Estimated by a model fitted to DFT

ML-estimated r²SCAN gives Mg hopping between interstitial positions in hexagonal lanthanum(III) oxide (neutral charge state) a migration barrier of 1.03 eV.
ML-predicted r²SCAN gives Ti hopping between interstitial positions in zinc-blende ZnSe (1+ charge state) a migration barrier of 1.28 eV.
estimated HSE gives C_i-Li_i in α-gallium mononitride an association energy for p-type limit, E_F = E_v (energy released on pairing) of -0.61 eV.
ML-estimated HSE predicts that As_Zr-V_Zr in monoclinic hafnium zirconate (HfZrO4) (Pc) (compositionally ordered alloy) has an association energy for neutral defects (energy released on pairing) of 2.95 eV.